Estimated by a model fitted to DFT

rhombohedral lanthanum aluminium oxide, interstitial Au diffusion, +2 charge state / surrogate r2SCAN meta-GGA / migration barrier: 1.86 eV
zinc-blende ZnSe, V<sub>Zn</sub>-mediated W<sub>Zn</sub> diffusion, -3 charge state / surrogate HSE06 hybrid DFT / migration barrier: 1.76 eV
A-type lanthanum sesquioxide, Li<sub>i</sub>-P<sub>O</sub> pair / surrogate HSE06 hybrid DFT / binding energy (positive if they attract) (P_O(+7) + Li_i(+1) → P_O–Li_i(+8)): -0.57 eV
quartz-type germanium(IV) oxide, O<sub>i</sub>-Ba<sub>Ge</sub> pair / ML-predicted HSE06 hybrid DFT / binding energy (positive if they attract) (between neutral defects): 2.3 eV
wurtzite gallium mononitride (space group P6<sub>3</sub>mc, #186), Lu<sub>Ga</sub>-Fe<sub>Ga</sub> pair / ML-estimated HSE06 hybrid DFT / binding energy (positive if they attract) (between neutral defects): 0.06 eV
HfZrO<sub>4</sub> (hafnium zirconate) (space group Pc, #7), Cr<sub>i</sub>-Re<sub>Zr</sub> pair, an ordered alloy / ML-HSE06 hybrid DFT (remark: shallow levels aren't counted) / transition level above valence band (+3/+2): 2.76 eV
wurtzite aluminium nitride (space group P6<sub>3</sub>mc, #186), C<sub>i</sub>-Si<sub>Al</sub> pair / estimated HSE06 hybrid DFT / binding energy (positive if they attract) (between neutral defects): 3.17 eV
low quartz (silicon(IV) oxide), Cr<sub>i</sub>-As<sub>Si</sub> pair / ML-predicted HSE06 hybrid DFT / binding energy (positive if they attract) (As_Si(-1) + Cr_i(0) → As_Si–Cr_i(-1)): 1.22 eV
zinc-blende indium monophosphide (space group F-43m, #216), Li<sub>In</sub>-Hf<sub>In</sub> pair / ML-predicted HSE06 hybrid DFT / binding energy (positive if they attract) (Fermi level at the valence band's top): 0.28 eV
zircon-type hafnium(IV) silicate, V<sub>Si</sub>-Lu<sub>Si</sub> pair / estimated HSE06 hybrid DFT / binding energy (positive if they attract) (Lu_Si(-1) + v_Si(-1) → Lu_Si–v_Si(-2)): 0.63 eV
InGaZnO<sub>4</sub> (indium gallium zinc oxide) (space group P2/m, #10), Re<sub>Ga</sub>-Al<sub>In</sub> pair, an ordered alloy / surrogate HSE06 hybrid DFT / binding energy (positive if they attract) (Al_In(0) + Re_Ga(+4) → Al_In–Re_Ga(+4)): 0.06 eV
LiTaO3 (space group R3c), Al migration by the interstitial mechanism, rhombohedral, charge +1 / surrogate r2SCAN meta-GGA / migration barrier: 1.46 eV
bixbyite yttrium sesquioxide, V<sub>Y</sub>-As<sub>O</sub> pair / ML-predicted HSE06 hybrid DFT / binding energy (positive if they attract) (As_O(+2) + v_Y(0) → As_O–v_Y(+2)): 6.53 eV
bixbyite scandium sesquioxide, V<sub>Sc</sub>-mediated Mn<sub>Sc</sub> diffusion, -4 charge state / ML-predicted r2SCAN meta-GGA / migration barrier: 2.25 eV
CaF2 (space group Fm-3m), C on F's site next to Ge on Ca's site / ML-estimated HSE06 hybrid DFT / binding energy (positive if they attract) (C_F(-2) + Ge_Ca(0) → C_F–Ge_Ca(-2)): 2.68 eV
2H-WS2 (space group P63/mmc), Cu on W's site next to Si on S's site / ML-HSE06 hybrid DFT / binding energy (positive if they attract) (Fermi level at the conduction band's bottom): -0.37 eV